Predictions of a model fitted to DFT for possibly hypothetical materials:

Within ML-r2SCAN+rVV10 with HSE06 band edges, InTaO4(010) covered by Cd(0001) is found to have an electron injection barrier of 1.85 eV.